Crystal & Symmetry & Method & Shear modulus [GPa] \\
\hline
Mn13Ge2I24 & P-31c & ML-r2SCAN+U+rVV10 & 10.8 \\